Estimated by a model fitted to DFT

ML-estimated HSE06 gives a Ge_C-Sc_C pair in 4H-SiC an E_bind (neutral pair from neutral constituents, > 0 is attractive) of 0.25 eV.

ML-estimated HSE06 gives a Cl_O-Mo_Al pair in theta-Al2O3 in C2/m an E_bind (Cl_O• + Mo_Al• → (Cl_O–Mo_Al)••, > 0 is attractive) of -0.41 eV.

ML-estimated HSE06 gives Cu on Si's site next to S on O's site in alpha-quartz SiO2 in P3221 an E_bind (neutral pair from neutral constituents, > 0 is attractive) of 4.39 eV.

ML-HSE06 predicts that a B_Hf-Cu_i pair in monoclinic HfO2 in P21/c has an E_bind (B_Hf′ + Cu_i× → (B_Hf–Cu_i)′, > 0 is attractive) of 2.08 eV.

ML-predicted HSE06 gives a Be_i-Na_i pair in alpha-GaN an E_bind (Fermi level at the conduction band minimum, > 0 is attractive) of -0.13 eV.

surrogate HSE06 gives a Fe_Al-Mn_Al pair in w-AlN an E_bind (Fe_Al× + Mn_Al• → (Fe_Al–Mn_Al)•, > 0 is attractive) of 0.22 eV.